Neural-network predictions for known or invented materials:

intermetallic HfMnZn2 (space group R-3m) | ML-r2SCAN | bulk modulus: 107 GPa
potassium nickel tin selenide K2NiSnSe4 (space group I4/mcm) | ML-r2SCAN | bulk modulus: 23.6 GPa